ML estimates (not calculations).

[ML-DFT-r2SCAN] NdMgNi2Bi [C2/m]: free-carrier plasma frequency = 3.03 eV
[ML-DFT-r2SCAN] copper pyroarsenate [Fdd2, #43]: estimated bandgap energy = 1.47 eV
[ML-r²SCAN+rVV10 with HSE06 band edges] I-4 Cu2ZnSnSe4(100) on P63mc ZnO(10-10): VBO (Cu2ZnSnSe4 relative to ZnO) = 1.81 eV
[an ML model of the study of adsorption in HSE06 (starting from r²SCAN's structures)] BaO6SiU [P4_2/m, #84], (1 1 0) slab: E_ads of NH3 (HSE06) = -0.86 eV
[ML-DFT-r2SCAN] (ZnO)0.42(SnO2)0.41(MgO)0.17 glass (remark: a learned potential made the glass): static dielectric constant ε0 = 13.9
[ML-r²SCAN0] BiF7Sn [P2_1, #4]: static dielectric constant = 9.7
[ML-RPBE] CuInSTe [I2_12_12_1, #24], (0 1 2) slab: RPBE Ead(CO) = -0.37 eV
[ML-DFT-r2SCAN] (SiO2)0.59(La2O3)0.282(MgO)0.128 glass (remark: a learned potential made the glass): estimated band gap including tail states = 4.50 eV
[ML-r²SCAN+rVV10] (SiO2)0.743(CaO)0.209(In2O3)0.047 glass (remark: a learned potential made the glass): E = 67 GPa
[ML-DFT-HSE06] Ba(IO3)2·H2O [C2/c, #15]: estimated bandgap energy = 5.23 eV
[ML-r²SCAN+rVV10] Pt2S3Tl [R-3m, #166]: average electron effective mass = 0.41 m_e
[ML-DFT-r2SCAN] SrMg3SiN4 [R3m], (11-20) surface: specific surface energy = 1.38 J/m^2